Approximate values from a learned model for materials that may not exist (not simulated directly):

Formula, Symmetry, Case, Functional, Remark, Result
trigonal ordered Rb1.5Cs0.5MoO4, No. 164, -, ML-r2SCAN, -, electronic contribution to the dielectric constant 2.6
trigonal Ag2Rh4Ru3ScY, No. 156, -, ML-r2SCAN, -, bare plasma frequency ωpl 3.9 eV
SrPd–a-Al2O3 interface, -, -, ML-r2SCAN, a learned potential made the glass, ideal work of separation with unrelaxed surfaces 1.8 J/m2
orthorhombic ordered Ba0.25Sr0.25Ca0.5Te, No. 61, at 300 K, ML-r²SCAN+rVV10, -, isotopically pure κph 2.6 W m⁻¹ K⁻¹